Mn2IrO4 (No. 12) was studied in ML-r²SCAN, where its DOS at EF equals 0.209 per eV per atom.

Sr12TiPt3 (No. 194) was studied in ML-r²SCAN, where its ε″ (interband, 1.5 eV) equals 14.6.

Co4ZnAu3 (No. 166) was studied in ML-r²SCAN, where its mean sound velocity vm equals 2.09 km/s.

TiNiGeN (No. 129) was studied in ML-r²SCAN, where its elastic modulus c66 equals 109.3 GPa.